Learned estimates of DFT results for materials that may not exist (not simulated directly)

Formula; Symmetry; Method; Result
BaCo2O8V2; Pm; ML-r2SCAN+U; splitting between the lowest CB and the next like-spin CB 0.01 eV
Ca2Cu3GeSi4; P-4m2; ML-r2SCAN meta-GGA; ε_2 at 2 eV excluding the intraband (Drude) term 18.6
Al2O4Sn; Ama2; ML-r2SCAN + SOC; CB spin-splitting coefficient α 0.0677 eV Å
Ba4La8Mn3S15Te4; P21/c; ML-r2SCAN+rVV10 shifted to the HSE06 gap; birefringence at a wavelength of 589 nm 0.072